Estimated by a model fitted to DFT

{"compound": "ScNi2(111)/Pt2Te3(0001) interface", "method": "ML-r²SCAN+rVV10", "ideal work of separation [J/m2]": 1.96}
{"compound": "Ba(110)–B-terminated ScB2(0001) interface", "method": "ML-r²SCAN+rVV10", "remark": "this method has passed no lab check, and failed one on pairs that react", "ideal work of separation [J/m2]": 3.11}
{"compound": "Pnma NiGe(101) on P63/mmc CaIn2P2(0001)", "method": "ML-r²SCAN+rVV10", "remark": "this method failed a lab check: work of separation", "ideal work of separation [J/m2]": 2.19}
{"compound": "CoPt(101)/TbTe(100) interface", "method": "ML-r²SCAN+rVV10", "ideal work of separation [J/m2]": 2.28}
{"compound": "YSb(100)/rhombohedral GeTe(11-20) interface", "method": "ML-r²SCAN+rVV10", "remark": "this method failed a lab check: work of separation", "ideal work of separation [J/m2]": 0.76}
{"compound": "Cr3C2(001)/RbLuO2(0001) interface", "method": "ML-r²SCAN+rVV10", "remark": "this method failed a lab check: work of separation", "ideal work of separation [J/m2]": 0.55}
{"compound": "Fm-3m LaBi(100) on Fm-3m Ag(111)", "method": "ML-r²SCAN+rVV10", "ideal work of separation [J/m2]": 1.27}
{"compound": "HfH2(112)/Ti2AlN(10-10) interface", "method": "ML-r²SCAN+rVV10", "ideal work of separation [J/m2]": 1.64}
{"compound": "F-43m SiGe(110) on C2/c Ta2O5(110)", "method": "ML-r²SCAN+rVV10", "ideal work of separation [J/m2]": 0.87}
{"compound": "Ni2Ge(100)/YF3(101) interface", "method": "ML-r²SCAN+rVV10", "remark": "this method failed a lab check: work of separation", "ideal work of separation [J/m2]": 0.53}
{"compound": "Ti(0001)/MgPd(110) interface", "method": "ML-r²SCAN+rVV10", "ideal work of separation [J/m2]": 3.45}
{"compound": "TlBr(110)/WSe2(0001) interface", "method": "ML-r²SCAN+rVV10", "ideal work of separation [J/m2]": 0.32}